compound	symmetry	theory	absorption of a small sphere in water (700 to 1350 nm) [μm²/μm³]
Li2AlMg3	Pmc2_1	ML-r2SCAN meta-GGA	2.77
Fe2MoSn	P4/mmm	ML-r2SCAN meta-GGA	4.06
Ba3In21Ni2Se8	Imm2	ML-r2SCAN meta-GGA	4.40
NdPdSb	P6_3/mmc	ML-r2SCAN meta-GGA	3.01
Ti2Al3	I4/mmm	ML-r2SCAN meta-GGA	5.37
Y6Se5	C2/m	ML-r2SCAN meta-GGA	6.02
SrAgGa3	I-4m2	ML-r2SCAN meta-GGA	7.82
Ba3Al2Si4	C2/m	ML-r2SCAN meta-GGA	5.38
Mg6Ag5Al	Immm	ML-r2SCAN meta-GGA	2.84
Tb2MnIr3	R-3m	ML-r2SCAN meta-GGA	4.06
MgPdCuGa	Pmmm	ML-r2SCAN meta-GGA	2.18
Ni2IrGa4	R-3m	ML-r2SCAN meta-GGA	5.74